Machine-learning estimates, not calculations

| compound | method | remark | work of separation [J m-2] |
|---|---|---|---|
| Ni(100) grown on CuAl₂(110) | ML-predicted r2SCAN+rVV10 | - | 4.53 |
| Pd₃Sn(110) grown on MgPd(110) | ML-predicted r2SCAN+rVV10 | - | 2.88 |
| IrGe₄(0001) grown on MgPSe₃(0001) | ML-predicted r2SCAN+rVV10 | this method failed a lab check: work of separation | 0.55 |
| TaC(100) grown on ScRh₃(110) | ML-predicted r2SCAN+rVV10 | - | 3.42 |
| YIr₂(100) grown on Si(100) | ML-predicted r2SCAN+rVV10 | this method failed a lab check: work of separation | 4.83 |
| Pm-3m Ni3Si(110) on R-3c Al2O3(01-12) | ML-predicted r2SCAN+rVV10 | this method failed a lab check: work of separation | 1.72 |
| ZrRu(110) grown on Ta₂Si(211) | ML-predicted r2SCAN+rVV10 | - | 4.23 |
| I4/mmm In(001) on C2/c LaNbO4(110) | ML-predicted r2SCAN+rVV10 | this method failed a lab check: work of separation | 0.65 |
| NbP(103) grown on In(110) | ML-predicted r2SCAN+rVV10 | - | 1.41 |
| R-3m Ba2NF(10-14) on Fm-3m NaBr(100) | ML-predicted r2SCAN+rVV10 | - | 0.54 |
| AuSn(101̄1) grown on LuMg(111) | ML-predicted r2SCAN+rVV10 | - | 3.23 |
| ScSb(100) grown on Ti₅Si₄(001) | ML-predicted r2SCAN+rVV10 | - | 1.82 |
| I-43m Pd16S7(110) on R-3m PtCoO2(0001) | ML-predicted r2SCAN+rVV10 | - | 4.24 |
| Fe₂B(001) grown on Zn(0001) | ML-predicted r2SCAN+rVV10 | - | 3.12 |
| Co₂B(101) grown on OsSb₂(010) | ML-predicted r2SCAN+rVV10 | this method failed a lab check: work of separation | 2.3 |
| TaSi₂(0001) grown on PdTe₂(0001) | ML-predicted r2SCAN+rVV10 | - | 1.49 |